Approximate values from a learned model for possibly hypothetical materials (not simulated directly):

CdZnSi₂Sb₄ (I4̄), at T = 300 K by ML-r²SCAN+rVV10 => frequency below which heat is carried (50%) 31.7 cm-1
K₄Ti₂(SbO₄)F₉ (P2₁/c) by ML-r²SCAN + SOC => conduction spin splitting coefficient α 0.0000 eV Å